CaSb2S4 (R-3c)
functional: ML-r2SCAN+rVV10
hole effective mass mh*: 0.73 m_e

C4H7BeBr3O6S (P-1)
functional: ML-r2SCAN+rVV10
hole effective mass mh*: 8.5 m_e

U2Se3O (C2/m)
functional: ML-r2SCAN+rVV10
hole effective mass mh*: 4.1 m_e

Nb2Mg4S9 (P-3c1)
functional: ML-r2SCAN+U
hole effective mass mh*: 1.24 m_e

BaYO4B (I-43m)
functional: ML-r2SCAN
hole effective mass mh*: 3.23 m_e

CaAgC6N2O8 (P2/c)
functional: ML-r2SCAN
hole effective mass mh*: 6.3 m_e

C12H9PrS2O8 (Cc)
functional: ML-r2SCAN+rVV10
hole effective mass mh*: 8.5 m_e

LiNaB2F8 (P-3m1)
functional: ML-r2SCAN
hole effective mass mh*: 12.8 m_e

C9H13Br2Ti3O (P-1)
functional: ML-r2SCAN+rVV10
hole effective mass mh*: 16.4 m_e

Ca2Ge2O6(O2) (P1)
functional: ML-r2SCAN
hole effective mass mh*: 6.6 m_e

SnBeO3 (C2/c)
functional: ML-r2SCAN
hole effective mass mh*: 2.40 m_e

TaSO4F3 (P2_12_12_1)
functional: ML-r2SCAN+rVV10
hole effective mass mh*: 13.5 m_e

CoLiF6 (R-3m)
functional: ML-r2SCAN+U
hole effective mass mh*: 5.1 m_e

AgRuH7 (P21/c)
functional: ML-r2SCAN
hole effective mass mh*: 1.44 m_e

In2SrGeO6 (Cmmm)
functional: ML-r2SCAN
hole effective mass mh*: 2.07 m_e

AgNaF4 (Cmcm)
functional: ML-r2SCAN+rVV10
hole effective mass mh*: 3.7 m_e